Neural-network predictions for known or invented materials:

AuPd/ZrO2 gate stack; ML-DFT (r2SCAN) (remark: a learned potential made the glass); unrelaxed work of separation 0.85 J m-2
Sn3Au/HfSiO4 gate stack; ML-DFT (r2SCAN) (remark: a learned potential made the glass); unrelaxed work of separation 0.24 J m-2
crystalline Ti3TaC4/HfO2 gate stack, with 2 interfacial O atoms per nm²; ML-DFT (r2SCAN) (remark: a learned potential made the glass); unrelaxed work of separation 3.18 J m-2
NiV on amorphous Al2O3; ML-DFT (r2SCAN) (remark: a learned potential made the glass); unrelaxed work of separation 2.07 J m-2
crystalline Ni3Ti/HfSiO4 gate stack, with 4.5 interfacial O atoms per nm²; ML-DFT (r2SCAN) (remark: a learned potential made the glass); unrelaxed work of separation 2.39 J m-2
largely disordered Pb/HfSiO4 gate stack, with 4.5 interfacial O atoms per nm²; ML-DFT (r2SCAN) (remark: a learned potential made the glass); unrelaxed work of separation 1.79 J m-2
crystalline Hf3MoN4/HfSiO4 gate stack; ML-DFT (r2SCAN) (remark: a learned potential made the glass); unrelaxed work of separation 0.87 J m-2
ZnAl on amorphous ZrO2; ML-DFT (r2SCAN) (remark: a learned potential made the glass); unrelaxed work of separation 1.83 J m-2
Ru3Re/HfO2 gate stack; ML-DFT (r2SCAN) (remark: a learned potential made the glass); unrelaxed work of separation 2.07 J m-2
Nb3Sc/Al2O3 gate stack, with 2 interfacial O atoms per nm²; ML-DFT (r2SCAN) (remark: a learned potential made the glass); unrelaxed work of separation 3.39 J m-2
Hf3Cu on amorphous Al2O3; ML-DFT (r2SCAN) (remark: a learned potential made the glass); unrelaxed work of separation 3.53 J m-2
CuCo/SiO2 gate stack; ML-DFT (r2SCAN) (remark: a learned potential made the glass); unrelaxed work of separation 0.50 J m-2
crystalline MoTaN2/HfSiO4 gate stack; ML-DFT (r2SCAN) (remark: a learned potential made the glass); unrelaxed work of separation 0.91 J m-2
OsRe on amorphous HfO2; ML-DFT (r2SCAN) (remark: a learned potential made the glass); unrelaxed work of separation 2.44 J m-2
Tl3Sb on amorphous HfO2; ML-DFT (r2SCAN) (remark: a learned potential made the glass); unrelaxed work of separation 0.40 J m-2
InAu/Al2O3 gate stack; ML-DFT (r2SCAN) (remark: a learned potential made the glass); unrelaxed work of separation 0.58 J m-2